Machine-learning estimates for materials that may not exist (not calculations):

At the ML-HSE06 level, K3Rb3CdH12Au (No. 139) shows a predicted band gap E_g of 0.0 eV. At the ML-HSE06 level, BaRhTi2O8 (P-3) shows a predicted band gap E_g of 1.6 eV. At the ML-HSE06 level, KNaO (No. 129) shows a predicted band gap E_g of 3.9 eV. At the ML-HSE06 level, KBaHgBi (No. 216) shows a predicted band gap E_g of 1.0 eV. At the ML-HSE06+D3 level, K8Tl7AgH16S16 (No. 87) shows a predicted band gap E_g of 2.6 eV. At the ML-HSE06 level, MnOs2RuO8 (No. 65) shows a predicted band gap E_g of 0.0 eV. According to ML-HSE06, EuCaZnF7 (No. 13) has a predicted band gap E_g of 4.5 eV. According to ML-HSE06, Bi7ScHg8Te20 (No. 156) has a predicted band gap E_g of 0.9 eV. According to ML-HSE06, ZnCrHfO6 (No. 163) has a predicted band gap E_g of 1.8 eV. At the ML-HSE06 level, TlSF (P21/c) shows a predicted band gap E_g of 2.5 eV. At the ML-GW (G₀W₀@r2SCAN) level, dysprosium fluorosulfide (DySF) (No. 129) (remark: 4f levels left out) shows a predicted band gap E_g of 2.8 eV. According to ML-HSE06, C17H14O3Re (P-1) has a predicted band gap E_g of 3.2 eV. According to ML-HSE06, trisodium oxybromide antiperovskite has a predicted band gap E_g of 3.4 eV. At the ML-HSE06 level, Ba2Mg(OH)6 (No. 14) shows a predicted band gap E_g of 6.2 eV. According to ML-HSE06, K2Na2CeS4 (No. 12) has a predicted band gap E_g of 2.3 eV. According to ML-HSE06, Sm2GeO4Te (No. 146) (remark: 4f levels left out) has a predicted band gap E_g of 2.4 eV. According to ML-HSE06, CdH2P2O7 (No. 15) has a predicted band gap E_g of 6.5 eV. According to ML-HSE06, Ba4Re6O19 (No. 197) has a predicted band gap E_g of 0.0 eV. According to ML-HSE06, Mn6AgAu (No. 123) has a predicted band gap E_g of 0.0 eV. According to ML-HSE06, Y4AgGa3 (No. 194) has a predicted band gap E_g of 0.0 eV. At the ML-HSE06 level, HgSr3Ta4O14 (No. 53) shows a predicted band gap E_g of 3.3 eV. According to ML-HSE06, Na4Ag2VI8 (P1) has a predicted band gap E_g of 3.3 eV. According to ML-HSE06, CuCo2CrTe3 (No. 11) has a predicted band gap E_g of 0.0 eV. According to ML-HSE06, Fr2NaEuI6 (Fm-3m) has a predicted band gap E_g of 0.5 eV. According to ML-HSE06, HgNi(PO4)2 (No. 12) has a predicted band gap E_g of 1.6 eV. At the ML-HSE06 level, LiMg2InS4 (P2/m) shows a predicted band gap E_g of 2.2 eV. According to ML-HSE06, TaRuSe4 (No. 3) has a predicted band gap E_g of 0.0 eV. At the ML-DD-r2SCANH with spin-orbit coupling level, Rb5PO5 (No. 12) shows a predicted band gap E_g of 4.8 eV. At the ML-GW (G₀W₀@HSE06) level, Rb3BAsP (Pm) shows a predicted band gap E_g of 3.1 eV. According to ML-GW (G₀W₀@r2SCAN), La9ScCo2Se18 (P-1) has a predicted band gap E_g of 1.0 eV. According to ML-HSE06, BaPdV2O8 (No. 147) has a predicted band gap E_g of 3.3 eV. At the ML-HSEsol level, CsNa14Ag2Pb7I31 (No. 9) shows a predicted band gap E_g of 3.2 eV.